Estimates for ideal, clean interfaces

P63/mcm Hf5Si3(10-10) on P-43m Cu3TaS4(110) was studied in ML-predicted r2SCAN+rVV10 (remark: this method failed a lab check: work of separation), where its work of separation per unit area equals 2.49 J/m².
Ibam SiSe2(100) on P63/mmc AgCoO2(0001) was studied in ML-predicted r2SCAN+rVV10, where its work of separation per unit area equals 0.57 J/m².
Within ML-predicted r2SCAN+rVV10, P42/mnm TiO2(100) on Fm-3m LiI(100) is found to have a work of separation per unit area of 0.26 J/m².
Within ML-predicted r2SCAN+rVV10, TiAl(101) deposited on BaO-terminated BaSnO₃(001) (cubic perovskite structure) (remark: this method failed a lab check: a work of adhesion's change between two substrates) is found to have an interface separation energy of 1.23 J/m².
tetragonal TiAl₃(001) on pyrite CoS₂(100) was studied in ML-predicted r2SCAN+rVV10, where its work of separation per unit area equals 3.21 J/m².
cubic ScPd₃(100) on tetragonal RbN₃(001) was studied in ML-predicted r2SCAN+rVV10 (remark: this method failed a lab check: work of separation), where its work of separation per unit area equals 0.9 J/m².
orthorhombic Pd₃B(001) on orthorhombic YGe(010) was studied in ML-predicted r2SCAN+rVV10, where its work of separation per unit area equals 2.73 J/m².
Within ML-predicted r2SCAN+rVV10, fcc Rh(100) on cubic HfW₂(100) is found to have a work of separation per unit area of 6.13 J/m².
Within ML-predicted r2SCAN+rVV10, Immm V3B4(110) on Im-3m Ta(110) is found to have a work of separation per unit area of 4.89 J/m².
Within ML-predicted r2SCAN+rVV10, Pm-3m Pd3Sn(111) on I4/mcm Ta2Ni(211) is found to have a work of separation per unit area of 4.02 J/m².
Cu₃Au(111) deposited on C-terminated Ti₃AlC(111) (antiperovskite structure) was studied in ML-predicted r2SCAN+rVV10 (remark: this method has passed no lab check, and failed one on pairs that react), where its interface separation energy equals 3.04 J/m².
Within ML-predicted r2SCAN+rVV10, tetragonal TiH₂(101) on monoclinic V₂Se₉(110) (remark: this method failed a lab check: work of separation) is found to have a work of separation per unit area of 1.07 J/m².